Estimates for ideal, clean interfaces

ML-predicted r²SCAN+rVV10 predicts that orthorhombic ZnSiN2(010) grown on tetragonal HfO2(100) has a work of separation of 1.99 J m⁻².

ML-predicted r²SCAN+rVV10 predicts that hexagonal Zr5Al3C(0001) grown on cubic Ag(100) has a work of separation of 2.55 J m⁻².

ML-predicted r²SCAN+rVV10 predicts that monoclinic Ca3WO6(10-1) grown on orthorhombic Sr2Ta2O7(010) has a work of separation of 1.11 J m⁻².

ML-predicted r²SCAN+rVV10 gives Pm-3m PrMg(100) on P4/mmm MnPt(001) a work of separation of 3.27 J m⁻².

ML-predicted r²SCAN+rVV10 predicts that cubic ZrRu(100) grown on cubic ScNi2(100) has a work of separation of 4.03 J m⁻².

ML-predicted r²SCAN+rVV10 gives tetragonal Hf5Te4(110) grown on tetragonal HfSiO4(110) (remark: this method failed a lab check: work of separation) a work of separation of 0.66 J m⁻².

ML-predicted r²SCAN+rVV10 predicts that cubic HoHg(110) grown on orthorhombic Nb5B6(010) has a work of separation of 3.23 J m⁻².

ML-predicted r²SCAN+rVV10 predicts that tetragonal PdHg(101) grown on cubic YPo(100) has a work of separation of 1.56 J m⁻².

ML-predicted r²SCAN+rVV10 gives cubic NbN(100) grown on tetragonal RbAlF4(001) (remark: this method failed a lab check: work of separation) a work of separation of 0.21 J m⁻².

ML-predicted r²SCAN+rVV10 predicts that orthorhombic HfGe2(021) grown on cubic Ag(111) has a work of separation of 1.8 J m⁻².

ML-predicted r²SCAN+rVV10 predicts that Ce(001) deposited on CaCO3(10−14) (remark: this method failed a lab check: a work of adhesion's change between two substrates) has a work of separation of 0.81 J m⁻².

ML-predicted r²SCAN+rVV10 gives cubic LaMg3(100) grown on tetragonal NbRu(110) a work of separation of 2.62 J m⁻².

ML-predicted r²SCAN+rVV10 predicts that hexagonal Cr2AlC(10-10) grown on hexagonal PtSb(10-11) has a work of separation of 1.99 J m⁻².

ML-predicted r²SCAN+rVV10 gives cubic BaF2(110) grown on rhombohedral KHoS2(10-14) a work of separation of 0.67 J m⁻².

ML-predicted r²SCAN+rVV10 gives tetragonal HfSiS(001) grown on orthorhombic ZrGe(010) a work of separation of 1.29 J m⁻².

ML-predicted r²SCAN+rVV10 predicts that Rh(001) deposited on CaMoO4(112) (remark: this method failed a lab check: a work of adhesion's change between two substrates) has a work of separation of 1.08 J m⁻².